Surrogate-model predictions

Q: What does surrogate HSE06 give for the As_Si-O_Si pair in 4H-SiC (remark: shallow levels aren't counted)?
A: The position of the 0/-1 level above the VBM is 2.54 eV.

Q: What does surrogate HSE06 give for the K-on-Hf substitution with Sc on the Hf sublattice as its nearest neighbour in monoclinic HfO2 (remark: shallow levels aren't counted)?
A: The -2/-4 thermodynamic level (from VBM) is 2.27 eV.